formula  space group  system  functional  remark  result
Hg3Se2Te  C2  tellurium–mercury anti-site defect pair, charge: 0  ML-r2SCAN+rVV10  -  close anti-site pair energy 1.81 eV
Ge3Si13  P1  phosphorus at the germanium position  ML-r2SCAN with HSE06 band edges  further charges may be stable  (+/0) thermodynamic transition level above the valence band edge 1.06 eV
C2PV3  P63/mmc  (10-11)-oriented surface  ML-PBEsol  -  surface formation energy 2.14 J/m²
monolayer PdSe2 on As(0001)  -  -  ML-r2SCAN+rVV10 with HSE06 band edges  this method failed a lab check  electron Schottky barrier 0.87 eV
interface of HgZnSe (Hg fraction 0.3125) with In0.1875Al0.25Ga0.5625As0.3125Sb0.6875, (110) orientation, at the in-plane lattice constant of GaSb  -  -  ML-HSE06 + spin-orbit coupling  this method failed a lab check  valence band offset ΔEv (positive if lower in In0.1875Al0.25Ga0.5625As0.3125Sb0.6875) -0.83 eV
BaCoF6Rb  Imma  -  ML-r2SCAN+U  -  hole effective mass 12.6 m_0
Ir6KO19Sr3  R3  neutral oxygen vacancy defect, O-rich limit  ML-r2SCAN  -  defect formation enthalpy ΔHf 0.34 eV
TiNi/CdSe (0001) metal-semiconductor junction  -  -  ML-r2SCAN  -  specific interface energy γi -0.18 J/m²
P6/mmm NbAu2(11-20) on I41/a SrZnF4(001)  -  -  ML-r2SCAN+rVV10 with HSE06 band edges  this method failed a lab check  electron Schottky barrier 2.05 eV
Na3Sb (10-10) (P63/mmc) covered by Cu2SnTe3 (010) (Imm2)  -  -  ML-r2SCAN+rVV10 with HSE06 band edges  this method failed a lab check  electron Schottky barrier 0.50 eV
CoAl2O4 (111) (Fd-3m) covered by La (0001) (P63/mmc)  -  -  ML-r2SCAN+rVV10 with HSE06 band edges  this method failed a lab check  electron Schottky barrier 2.26 eV
KrF2 (101) (I4/mmm)/4H SiC (11-20) interface  -  -  ML-r2SCAN+rVV10 with HSE06 band edges  -  valence band offset ΔEv (positive if lower in SiC) -1.46 eV